W5Ta5Ga6 (Amm2) | ML-r2SCAN meta-GGA | estimated energy band gap: 0.00 eV